Estimated by a model fitted to DFT

h-BN (P63/mmc), Se at a N site next to Ti on the B site by ML-estimated HSE06 (remark: shallow levels aren't counted) → 0/-1 charge-state transition energy above the VBM 5.44 eV
bixbyite In2O3, Ga on In's site next to Sc on In's site by ML-predicted HSE06 → complex binding energy with E_F at mid-gap -0.01 eV
SiGe, ordered as zinc blende (the real alloy is random), Pd_Ge substitutional defect with Sc on the Ge sublattice as its nearest neighbour by surrogate HSE06 (remark: shallow levels aren't counted) → -1/-2 level relative to the VBM 0.86 eV
ZnTe (F-43m), interstitial H atoms carrying total charge +1, zinc-blende by ML-r2SCAN → diffusion barrier 0.48 eV
Hf0.5Zr0.5O2 in hafnia's polar orthorhombic form, with Hf and Zr in alternate (001) planes, nearest-neighbour pair of Al on the Hf sublattice and Re occupying one Hf site by surrogate HSE06 (remark: shallow levels aren't counted) → -3/-4 level, VBM-referenced 5.18 eV
orthorhombic Si2N2O, Cl on the N sublattice immediately neighbouring an empty O lattice site by ML-estimated HSE06 → energy released by the reaction Cl_N(0) + v_O(0) → Cl_N–v_O(0) 0.81 eV
cubic Y₂O₃ (Ia3̄), substitutional silicon impurity at the yttrium site paired with the vanadium interstitial by ML-estimated hybrid DFT (HSE06) (remark: shallow levels aren't counted) → (0/-1) CTL below the CBM 1.03 eV
ZnSe, vacancy-mediated In_Zn (V_Zn partner), q = -1, zinc-blende by ML-r2SCAN → kinetic barrier to long-range diffusion 1.54 eV
fluorite CaF2, C-on-F substitution adjacent to C occupying one Ca site by ML-estimated HSE06 → stabilization energy of the pair in C_Ca(+2) + C_F(+1) → C_Ca–C_F(+3) 3.54 eV
wurtzite ZnO (P63mc), sodium on the zinc site paired with tellurium at an oxygen site by ML-HSE06 → neutral-state association energy 1.43 eV
zinc-blende GaAs, nearest-neighbour configuration of one Cl atom in place of a host As atom and Ta at a site normally held by Ga by ML-HSE06 → binding energy evaluated at the valence band's top -0.98 eV
wurtzite AlN (P63mc), Ga on N's site next to Mn on Al's site by ML-estimated HSE06 (remark: shallow levels aren't counted) → charge transition level (+3/+2) below the conduction band minimum 4.48 eV
monoclinic ZrO2 (P21/c), 1NN complex of a vacant Zr site with substitutional N on the O site by surrogate HSE06 → fixed-charge binding energy (q = +4) 4.48 eV
diamond cubic Si, first-neighbour pair formed by one N atom in place of a host Si atom and the Na_i defect by ML-HSE06 → fixed-charge binding energy for N_Si(-1) + Na_i(+1) → N_Si–Na_i(0) 1.16 eV
zinc-blende GaP, Hf_Ga-Y_Ga complex by ML-predicted HSE06 → binding energy at E_F = the conduction band's bottom 0.04 eV
TaN (P-6m2), W_N–V_N pair, WC-type by estimated r2SCAN → migration barrier 4.64 eV
quartz-type GeO2, copper atom at an interstitial site beside a C_i interstitial by surrogate HSE06 (remark: shallow levels aren't counted) → transition level above valence band (+1/0) 4.02 eV
4H-SiC, F on C's site next to interstitial Ni by surrogate HSE06 → binding energy with pair and constituents neutral 1.81 eV
wurtzite GaN, Be interstitial in the first coordination shell of one O atom in place of a host N atom by ML-estimated HSE06 → charge-conserving binding energy for O_N(+1) + Be_i(+2) → O_N–Be_i(+3) -1.23 eV
α-Al2O3, 1NN complex of a single Zn atom replacing Al with Be at a site normally held by Al by estimated HSE06 (remark: shallow levels aren't counted) → thermodynamic -1/-2 level above the valence band 1.85 eV
rhombohedral LaAlO3, Nb in place of one Al atom paired with a Zn_Al substitution by ML-estimated HSE06 → association energy for Nb_Al(+2) + Zn_Al(+1) → Nb_Al–Zn_Al(+3) -0.04 eV
LiTaO3 (R3c), gallium migration by the vacancy mechanism, rhombohedral, on O's site, paired with a vacancy of O, charge +1 by estimated HSE06 → migration energy 2.84 eV
α-quartz SiO2, missing O atom next to an extra, interstitial K atom by estimated HSE06 (remark: shallow levels aren't counted) → transition level below conduction band (+1/0) 1.73 eV
β-Ga2O3, In atom at an interstitial site with charge +1 by ML-predicted HSE06 → energy barrier for diffusion (excluding formation) 0.93 eV
cubic BAs (F-43m), C on B's site next to Te on As's site by ML-predicted HSE06 (remark: shallow levels aren't counted) → E(+2/+1) − E_VBM 0.41 eV
ferroelectric orthorhombic HfO2, Cu_Hf-V_Hf complex by ML-estimated HSE06 → binding energy of the 0 complex 1.36 eV
InP (F-43m), Ni on interstitial sites in charge state +2, zinc-blende by ML-HSE06 → kinetic barrier to long-range diffusion 0.97 eV
Cu2O, +3 state of Fe_int, cuprite by surrogate r2SCAN → diffusion barrier 0.39 eV
bixbyite Sc2O3, nearest-neighbor pair of substitutional Ni on the Sc sublattice and substitutional Lu on the Sc sublattice by ML-predicted HSE06 → binding energy associated with Lu_Sc(0) + Ni_Sc(+1) → Lu_Sc–Ni_Sc(+1) 0.1 eV
SnO, Pd interstitial with charge +1, tetragonal by estimated r2SCAN → long-range migration barrier 0.62 eV
beta-Si3N4 (P63/m), Hf on Si's site next to interstitial vanadium (V, which isn't a vacancy) by ML-estimated hybrid DFT (HSE06) → binding energy Eb (energy cost of separating the pair) for Hf_Si^0 + vanadium_i^2+ → (Hf_Si–vanadium_i)^2+ 0.34 eV
bulk 2H-MoS2, Cl on S's site next to Y on Mo's site by ML-estimated HSE06 → pair binding energy for a Fermi level at mid-gap 1.42 eV